# Machine-learning estimates

Crystal  Symmetry  System  Method  Surface formation energy [J/m²]
CsRbSmYS4  Pmma  (012) surface  ML-DFT (r2SCAN)  0.46
F$_{20}$NaRb$_3$Se$_4$(111) surface  Pnma  -  ML-r2SCAN+rVV10  0.23
Sc$_4$ZrZn intermetallic  P4/mmm  (100) slab  ML-DFT (r2SCAN)  1.36
ScIrIn intermetallic  Pnma  (110) slab  ML-DFT (r2SCAN)  1.31